Predictions of a model fitted to DFT for real and hypothetical materials.

Q: What does ML-r²SCAN+rVV10 give for amorphous Zr76Nb24 oxynitride with 19% N (remark: a learned potential made the glass)?
A: The Young's modulus is 139 GPa.

Q: What does ML-r²SCAN+rVV10 give for a neutral Zr-site vacancy in As2 S1 Zr6 [C2/m, No. 12] (zirconium-rich environment)?
A: The defect formation energy is 2.09 eV.

Task: estimate the ML-r²SCAN+rVV10 result for Ba(110) bonded to KCl(110) (remark: this method failed a lab check).
Answer: work of separation 0.33 J/m²

Task: estimate the ML-r²SCAN result for Ge1 Pt1 S4 [I41md, No. 109].
Answer: bulk modulus 79 GPa

Task: estimate the ML-r²SCAN result for Ca2 Cu6 P5 [I4/mmm, No. 139].
Answer: phonon-limited resistivity at 300 K 33.8 μΩ cm

Q: What does ML-r²SCAN give for CaPtGaIn2 [P4/nmm]?
A: The predicted band gap is 0.00 eV.

Task: estimate the ML-r²SCAN result for a neutral Ge vacancy in Ti9O2Ge4 [P-3c1] (Ge-rich).
Answer: defect formation energy 3.34 eV

Task: estimate the ML-r²SCAN+rVV10 with HSE06 band edges result for P63/mmc Ti3Al(10-10) on R-3m SrCN2(11-20) (remark: this method failed a lab check).
Answer: electron barrier 1.13 eV

Task: estimate the ML-HSE result for La on Sr's site in SrNiF6 [R-3m] (remark: further charges may be stable).
Answer: transition level above valence band (+1/0) 2.28 eV

Q: What does ML-r²SCAN give for C1 Ge1 Y3 [C2/c, No. 15]?
A: The bulk modulus is 75 GPa.

Task: estimate the ML-r²SCAN result for BaZnO2 [P3121].
Answer: electronic permittivity by r2SCAN 3.88

Task: estimate the ML-r²SCAN+rVV10 with HSE06 band edges result for N replacing Sb in Al2 Ga1 Sb3 [Cc, No. 9] (remark: further charges may be stable).
Answer: transition level above valence band (0/-1) 1.12 eV

Q: What does ML-r²SCAN+rVV10 give for aluminum sodium titanium oxide glass (Al0.54Na0.36Ti0.1O1.19) (remark: a learned potential made the glass)?
A: The Young's modulus is 81 GPa.

Task: estimate the ML-r²SCAN result for ITZO glass (Zn:In:Sn = 80:13:7) (remark: a learned potential made the glass).
Answer: static dielectric constant 13.4

Task: estimate the ML-r²SCAN result for Au1 Ir2 Te3 [P4/mmm, No. 123].
Answer: predicted band gap 0.00 eV

Q: What does ML-HSE give for the (100) surface of Ho1 O6 Sn1 Ta1 [P42nm, No. 102] (from the bulk band edges) (remark: 4f levels left out)?
A: The ionization energy is 8.85 eV.